Calculated results with some random noise added

1. polar orthorhombic HfO2, complex of Al on the Hf site and F on the O site: approximate HSE06 +1/0 level, VBM-referenced 0.96 eV